Q: What does ML-r2SCAN+rVV10 and r2SCAN give for Al7As10 [R32, rhombohedral]?
A: The highest LO frequency of the IR-active modes is 404 cm^-1.

Q: What does ML-r2SCAN meta-GGA give for NaBa4CuO10B2 [I-42m, tetragonal]?
A: The highest LO frequency of the IR-active modes is 1325 cm^-1.